{"formula": "Ce2SiCl2", "sg": "P-3m1", "xc": "ML-r2SCAN+rVV10", "electron effective mass [m₀]": 0.57}
{"formula": "Cr2MoO7", "sg": "P-1", "xc": "ML-r2SCAN+rVV10", "ΔEf [eV per atom]": -2.08}
{"formula": "WC-type MoP (10-10)/cubic MgS (100) interface", "xc": "ML-r2SCAN+rVV10", "remark": "this method failed a lab check", "work of separation W_sep [J m⁻²]": 0.44}
{"formula": "CsBH4", "sg": "P42/nmc", "case": "H vacancy (V(H))", "xc": "ML-r2SCAN with HSE06 band edges", "remark": "further charges may be stable", "donor level (0/+1) above Ev [eV]": 3.47}
{"formula": "CsDyZnSe3", "sg": "Cmcm", "xc": "ML-r2SCAN+rVV10", "electron effective mass [m₀]": 0.59}
{"formula": "Al0.4375Ga0.5625Sb/In0.125Al0.75Ga0.125Sb on GaSb(001)", "xc": "ML-HSE06 + spin-orbit coupling", "remark": "this method failed a lab check", "valence band offset ΔEv (positive if lower in In0.125Al0.75Ga0.125Sb) [eV]": 0.09}
{"formula": "TlCuMnSe2", "sg": "I-4m2", "case": "Cu-on-Tl antisite defect (Cu(Tl)), in the growth regime where the defect forms most readily", "xc": "ML-r2SCAN+rVV10 with HSE06 band edges", "remark": "further charges may be stable", "ΔHf (EF = E_VBM + Eg/2) [eV]": 0.82}
{"formula": "LiAgBi2S4", "sg": "P2/m", "case": "(001) surface", "xc": "ML-RPBE", "E_ads(H) from RPBE [eV]": 0.82}
{"formula": "TiOS", "sg": "P4/nmm", "xc": "ML-DFT-r2SCAN", "electronic part of the relative permittivity at the r²SCAN level": 13.5}
{"formula": "Li2CuPSe4", "sg": "I-4", "xc": "ML-DFT-r2SCAN", "electronic part of the relative permittivity at the r²SCAN level": 6.39}
{"formula": "Al11O14", "sg": "P-1", "xc": "ML-r2SCAN+U", "effective hole mass [m₀]": 2.89}
{"formula": "BaSrF4", "sg": "Pnma", "case": "(001) surface plane, from the bulk band edges", "xc": "ML-DFT-r2SCAN", "VBM depth below vacuum [eV]": 7.24}
{"formula": "Sc2MoO6", "sg": "P42/mnm", "xc": "ML-r2SCAN+U, without spin-orbit coupling, averaged at 300 K, over all directions", "avg. mh* [m₀]": 2.06}
{"formula": "Mg14CoAlO16", "sg": "Pmmm", "xc": "ML-r2SCAN+U", "ΔEf [eV per atom]": -2.91}
{"formula": "AgNiLaF6", "sg": "P-31c", "xc": "ML-r2SCAN+U", "estimated bandgap [eV]": 3.37}
{"formula": "monoclinic La2Si2O7 (011)/hexagonal BN (0001) interface", "xc": "ML-r2SCAN+rVV10", "remark": "this method failed a lab check", "work of separation W_sep [J m⁻²]": 0.35}
{"formula": "VSn2 on top of GaAs (100)", "xc": "ML-r2SCAN with HSE06 band edges", "remark": "this method failed a lab check", "n-SBH [eV]": 0.78}
{"formula": "AlAs/In0.875Ga0.125As0.5625P0.4375 heterojunction (substrate: GaAs(001))", "xc": "ML-HSE06 + spin-orbit coupling", "remark": "this method failed a lab check", "valence band offset ΔEv (positive if lower in In0.875Ga0.125As0.5625P0.4375) [eV]": -0.60}
{"formula": "Y5C3P", "sg": "Cm", "case": "(010) surface plane", "xc": "an ML model of the study of adsorption in HSE06+D4 (starting from r2SCAN's structures)", "adsorption energy of sulfur from HSE06 with the D4 dispersion correction [eV]": -3.52}
{"formula": "DyOCl", "sg": "F-43m", "case": "(331) surface plane", "xc": "ML-DFT-r2SCAN", "γ_surf [J m⁻²]": 0.80}
{"formula": "YGa on top of diamond (100)", "xc": "ML-r2SCAN with HSE06 band edges", "remark": "this method failed a lab check", "n-SBH [eV]": 4.24}
{"formula": "ScAsS", "sg": "Imm2", "case": "sulfur–arsenic anti-site defect pair, charge: 0", "xc": "ML-DFT-r2SCAN", "E_f (close antisite pair) [eV]": 1.58}
{"formula": "AgLi6PaS6", "sg": "R-3m", "xc": "ML-DFT-HSE06", "estimated bandgap [eV]": 2.64}
{"formula": "R-3m RbLaSe2(10-11) on Pm-3m BaZrO3(110), fit 2", "xc": "ML-r2SCAN+rVV10", "remark": "this method failed a lab check", "work of separation W_sep [J m⁻²]": 0.77}